formula; symmetry; functional; result
K2SeO3; P-3m1; ML-DFT (r2SCAN); hole effective mass 5.2 mₑ
Cs11KLuIn3As2P6; P-1; ML-r2SCAN+rVV10; hole effective mass 4.4 mₑ
Cs3HTlAl3S8; C2; ML-r2SCAN, without spin-orbit coupling, averaged at 300 K, over all directions; mean hole effective mass m_h* 4.2 mₑ
BaAcUN4; I4mm; ML-DFT (r2SCAN); hole effective mass 1.14 mₑ